Calculated results with some random noise added

m-HfO2, La_Hf-N_O pair / approximate HSE (remark: La_Hf–N_O(+4) may not be converged; the host may rearrange around La_Hf–N_O(+4)) / binding energy (positive if they attract) (La_Hf(0) + N_O(+4) → La_Hf–N_O(+4)) 1.27 eV